However they are worded, all statements below give machine-learned estimates of the named method's results, not calculations or measurements. Some random noise has been added.

For a system consisting of Au on the Zr sublattice and one P atom in place of a host O atom on neighbouring sites in zircon, ZrSiO4, the ML-estimated HSE06 binding energy (drop in energy from two distant neutral defects to one neutral pair) is 3.99 eV.
Note that the ML-estimated r2SCAN segregation energy (minimum dopant energy over interface sites minus its energy within the semiconductor) for an extra Nb atom between lattice sites at the Si(111) face beneath a layer of Sc5Si3 (remark: an idealized interface) is -2.2 eV.
Within the ML-estimated HSE06 approximation, the binding energy (energy released when two neutral defects form a neutral pair) for the nearest-neighbour configuration of Al on the Si sublattice and the Ti_Si substitutional defect in hafnon, HfSiO4 takes the value about 0.9 eV.
[ML-estimated r2SCAN+rVV10] The relaxed work of separation for bixbyite-type In2O3(110) coated with Au(001), with 0.56 ML of C at the boundary (remark: this method failed a lab check: a work of adhesion's change between two substrates) is about 1.34 J/m².
If ML-estimated HSE06 is used for a single Sn atom replacing Ge as a nearest neighbour of Ta occupying one Ge site in SiGe (F-43m) (remark: all defects neutral), the resulting pair binding energy is about 0.5 eV.
System: the first-neighbour pair formed by a single Na interstitial and the Bi_Si substitutional defect in silicon (remark: all defects neutral); functional: ML-estimated HSE06; defect-pair binding energy: 0.1 eV.
Question: For the 1NN complex of one Be atom in place of a host La atom with C at a site normally held by O in La2O3 (remark: all defects neutral), what is the binding energy in ML-estimated HSE06? Answer: 1.2 eV.
In the ML-estimated HSE06 description of the Sc interstitial and substitutional Ca on the Si site on neighbouring sites in silicon, the binding energy (energy released when two neutral defects form a neutral pair) is 3.07 eV.
Property: solute segregation energy (energy with the dopant at its preferred interface site less that with it in the semiconductor); system: N at a site normally held by Si where Co meets Si(001) (remark: an idealized interface); ML-estimated r2SCAN value: -2.6 eV.
Going by ML-estimated r2SCAN, the best-site segregation energy for a single Se atom replacing Si in the interfacial region of ZrGe2/Si(001) (remark: an idealized interface) should be -2.04 eV.
Next is La(111) bonded to VB(101) (CrB structure) with C at a coverage of 3/4 ML in between (remark: this method has passed no lab check, and failed one on pairs that react), where ML-estimated r2SCAN+rVV10 puts the work of separation after relaxation at about 2.8 J/m2.
Within the ML-estimated HSE06 approximation, the defect-defect binding energy for a pair of adjacent defects in SiGe (F-43m) comprising Ru occupying one Ge site and an interstitial Zr atom (remark: all defects neutral) takes the value 1.6 eV.
For the segregation energy per dopant atom of an interface between Ca and SiGe(001) containing one Zr atom in an interstitial position (remark: an idealized interface), ML-estimated r2SCAN yields -1.35 eV.
ML-estimated HSE06 | an extra Co atom between lattice sites immediately neighbouring the Al interstitial in silicon | binding energy (neutral pair relative to its separate neutral parts, positive if bound) | 1.64 eV
The predicted interfacial work of separation (both surfaces relaxed, impurity retained by the one that binds it more strongly) for TaN(001) (rock salt structure) covered first with 12.5 Cl atoms per square nanometre and then with Ir(111) (remark: this method has passed no lab check, and failed one on pairs that react), using ML-estimated r2SCAN+rVV10, is 0.7 J/m².
Applied to the complex formed when interstitial Li joins the In2V cluster in germanium, ML-estimated HSE06 gives the incremental binding energy (separate cluster and interstitial minus the combined complex, all neutral) as 1.0 eV.
The ML-estimated HSE06 value of the binding energy for the Cu_Ge substitutional defect next to one vanadium atom in place of a host Si atom in SiGe (F-43m) (remark: all defects neutral) is 1.5 eV.
